The (001) surface of Mg2SiS4 [I-42m] was studied in ML-DFT-r2SCAN, where its ionization potential (IP) equals 6.81 eV.
Mg<sub>3</sub>Mn<sub>2</sub>NaO<sub>11</sub>V<sub>2</sub>Zr [P1] was studied in ML-r²SCAN+U, where its modulus of rigidity (G) equals 78 GPa.
Within ML-DFT-r2SCAN, ClCuIn<sub>2</sub> [P4/mmm] is found to have an estimated energy gap of 0.00 eV.
Ru (0001) bonded to CaMoO<sub>4</sub> (001) was studied in ML-r²SCAN+rVV10 (remark: this method failed a lab check), where its W<sub>sep</sub> equals 1.10 J/m^2.
Within ML-r²SCAN+U, IrMn<sub>3</sub>O<sub>16</sub>P<sub>4</sub> [Pm] is found to have a conduction-band effective mass of 2.37 m0.
Within an ML model of the study of a defect (r²SCAN, against HSE06's band edges), the point defect Br<sub>i</sub> in In<sub>4</sub>O<sub>12</sub>Sn<sub>3</sub> [P-1] (remark: further charges may be stable) is found to have an E<sub>f</sub>(defect) at E<sub>F</sub> = (E<sub>V</sub> + E<sub>C</sub>)/2 for the most favorable chemical potentials of 5.44 eV.
The (21-1) surface plane of FeO<sub>12</sub>Y<sub>7</sub> [C2/c] (from the bulk band edges) was studied in ML-DFT-r2SCAN, where its ionization potential (IP) equals 5.60 eV.
Within ML-r²SCAN+rVV10 with HSE06 band edges, P-3m1 CaCd2Sb2(0001) on Ibam Ba2ZnSb2(010) is found to have a ΔE<sub>v</sub> (CaCd<sub>2</sub>Sb<sub>2</sub> relative to Ba<sub>2</sub>ZnSb<sub>2</sub>) of 0.19 eV.
Within ML-DFT-r2SCAN, CCu<sub>2</sub>Pa [F222] is found to have a bulk modulus B<sub>0</sub> of 152 GPa.
Na2Fe2O3 [C2] was studied in ML-r²SCAN+U+rVV10, where its modulus of rigidity (G) equals 34.2 GPa.
GaKSe<sub>3</sub> [P4/mmm] was studied in ML-r²SCAN+U, where its ΔH<sub>f</sub> equals -0.85 eV per atom.
FePb<sub>2</sub>S<sub>3</sub> [Pnma] was studied in ML-DFT-r2SCAN, where its ε<sub>∞</sub> (r2SCAN) equals 10.5.
amorphous Ge15In5S80 was studied in ML-r²SCAN with HSE06's shift (remark: a learned potential made the glass; this method failed a lab check), where its estimated Tauc gap equals 2.30 eV.
Mn<sub>2</sub>O<sub>8</sub>Ti<sub>3</sub> [P-1] was studied in ML-DFT-r2SCAN, where its bulk modulus B<sub>0</sub> equals 149 GPa.
AlC<sub>2</sub>Nb [Fd-3m] was studied in ML-DFT-r2SCAN, where its modulus of rigidity (G) equals 156 GPa.
dysprosium oxytelluride (Dy<sub>2</sub>O<sub>2</sub>Te) [P6<sub>3</sub>/mmc] was studied in ML-DFT-r2SCAN, where its valence-band hole effective mass equals 0.58 m0.